an ML model of an optimally tuned hybrid gives Ga$_3$Na$_3$O$_{10}$Se$_2$Zn$_6$ in P$\bar{1}$ a predicted band gap E$_g$ of 3.55 eV.
ML-HSE06 gives SrCeMnCrO6 in Pc a predicted band gap E$_g$ of 2.06 eV.
ML-HSE06 predicts that Cr$_2$O$_5$Zn$_2$ in P1 has a predicted band gap E$_g$ of 3.82 eV.
ML-HSE06 gives Dy$_2$Ga$_2$O$_7$Zn in Pnnm (remark: 4f levels left out) a predicted band gap E$_g$ of 4.27 eV.
ML-HSE06 predicts that Fr$_2$H$_6$KSc in P2$_1$ has a predicted band gap E$_g$ of 3.86 eV.
ML-HSE06 gives Cs$_2$Ge$_3$S$_{10}$Se$_2$Ti in C2/c a predicted band gap E$_g$ of 2.39 eV.
ML-GW (G₀W₀@r2SCAN) predicts that MgN$_2$Ti in I4$_1$/amd has a predicted band gap E$_g$ of 0.88 eV.
ML-HSE06 gives Ca$_9$In$_4$N$_{22}$Sc$_6$W$_3$ in Pm a predicted band gap E$_g$ of 2.59 eV.
ML-HSE06 gives BaFe2GeSe3O3 in P4/ncc a predicted band gap E$_g$ of 2.20 eV.
ML-HSE06 predicts that Al$_2$C$_2$Sr in Fddd has a predicted band gap E$_g$ of 1.50 eV.
ML-HSE06 predicts that Ag3SnBr2F6 in Amm2 has a predicted band gap E$_g$ of 0.00 eV.
ML-HSE06 with spin-orbit coupling predicts that AlP$_2$S$_2$TlZn$_2$ in Pca2$_1$ has a predicted band gap E$_g$ of 1.89 eV.